{"formula": "film of rutile RuO₂(100) on cubic ZrMo₂(111)", "xc": "ML-r²SCAN+rVV10", "remark": "this method failed a lab check", "work of separation per unit area [J m-2]": 5.95}
{"formula": "Fm-3m Ni(111) on R-3m RbLuSe2(0001)", "xc": "ML-r²SCAN+rVV10", "remark": "this method failed a lab check", "work of separation per unit area [J m-2]": 0.43}
{"formula": "film of 4H SiC(101̄0) on tetragonal SnO₂(101)", "xc": "ML-r²SCAN+rVV10", "remark": "this method failed a lab check", "work of separation per unit area [J m-2]": 3.00}
{"formula": "Fm-3m SrF2(110) on I41/amd TiO2(101)", "xc": "ML-r²SCAN+rVV10", "remark": "this method failed a lab check", "work of separation per unit area [J m-2]": 0.74}
{"formula": "film of fcc Au(111) on orthorhombic Sc₂S₃(001)", "xc": "ML-r²SCAN+rVV10", "remark": "this method failed a lab check", "work of separation per unit area [J m-2]": 0.86}
{"formula": "R-3m KYS2(10-14) on F-43m CuBr(111)A", "xc": "ML-r²SCAN+rVV10", "remark": "this method failed a lab check", "work of separation per unit area [J m-2]": 0.69}
{"formula": "Fm-3m Co(100) on Cmce BaB2Se6(001)", "xc": "ML-r²SCAN+rVV10", "remark": "this method failed a lab check", "work of separation per unit area [J m-2]": 1.49}
{"formula": "film of tetragonal MgF₂(100) on α2-Ti₃Al(0001)", "xc": "ML-r²SCAN+rVV10", "remark": "this method failed a lab check", "work of separation per unit area [J m-2]": 1.52}
{"formula": "P-3m1 SnS2(0001) on Pnma SrGd2O4(001)", "xc": "ML-r²SCAN+rVV10", "remark": "this method failed a lab check", "work of separation per unit area [J m-2]": 0.43}
{"formula": "film of cubic MgAu(100) on cubic PbSe(100)", "xc": "ML-r²SCAN+rVV10", "remark": "this method failed a lab check", "work of separation per unit area [J m-2]": 1.01}
{"formula": "film of tetragonal CuAlSe₂(110) on orthorhombic OsAs₂(101)", "xc": "ML-r²SCAN+rVV10", "remark": "this method failed a lab check", "work of separation per unit area [J m-2]": 1.14}
{"formula": "film of antifluorite Li₂O(111) on cubic Y₃Al₅O₁₂(110)", "xc": "ML-r²SCAN+rVV10", "remark": "this method failed a lab check", "work of separation per unit area [J m-2]": 1.82}
{"formula": "film of orthorhombic NiSi(111) on cubic Na₂Se(110)", "xc": "ML-r²SCAN+rVV10", "remark": "this method failed a lab check", "work of separation per unit area [J m-2]": 1.01}
{"formula": "P63/mmc K3Sb(0001) on Fd-3m Si(100)", "xc": "ML-r²SCAN+rVV10", "remark": "this method failed a lab check", "work of separation per unit area [J m-2]": 0.99}
{"formula": "I4/mcm TlSe(110) on Fd-3m ZnGa2O4(100), fit 2", "xc": "ML-r²SCAN+rVV10", "remark": "this method failed a lab check", "work of separation per unit area [J m-2]": 0.78}
{"formula": "film of tetragonal MgF₂(100) on trigonal MgI₂(0001)", "xc": "ML-r²SCAN+rVV10", "remark": "this method failed a lab check", "work of separation per unit area [J m-2]": 0.17}
{"formula": "film of rhombohedral LaCuO₂(011̄2) on orthorhombic CsS(011)", "xc": "ML-r²SCAN+rVV10", "remark": "this method failed a lab check", "work of separation per unit area [J m-2]": 0.41}
{"formula": "film of hexagonal BN(0001) on cubic TiC(100)", "xc": "ML-r²SCAN+rVV10", "remark": "this method failed a lab check", "work of separation per unit area [J m-2]": 0.43}
{"formula": "I-42d AgGaSe2(103) on Fm-3m RbCl(100)", "xc": "ML-r²SCAN+rVV10", "remark": "this method failed a lab check", "work of separation per unit area [J m-2]": 0.25}
{"formula": "film of monoclinic MgV₂O₆(001) on monoclinic AlGa₃N₄(010) [wurtzite (11-20)]", "xc": "ML-r²SCAN+rVV10", "remark": "this method failed a lab check", "work of separation per unit area [J m-2]": 1.36}
{"formula": "film of trigonal TiTe₂(0001) on tetragonal AgYTe₂(100), fit 2", "xc": "ML-r²SCAN+rVV10", "remark": "this method failed a lab check", "work of separation per unit area [J m-2]": 0.15}
{"formula": "film of fluorite-type NiSi₂(111) on orthorhombic SnS(100)", "xc": "ML-r²SCAN+rVV10", "remark": "this method failed a lab check", "work of separation per unit area [J m-2]": 0.63}
{"formula": "film of hexagonal Mg(0001) on orthorhombic SrCaSi(100)", "xc": "ML-r²SCAN+rVV10", "remark": "this method failed a lab check", "work of separation per unit area [J m-2]": 0.75}
{"formula": "film of rhombohedral AlF₃(101̄4) on cubic Ca₃SnO(100), fit 3", "xc": "ML-r²SCAN+rVV10", "remark": "this method failed a lab check", "work of separation per unit area [J m-2]": 1.39}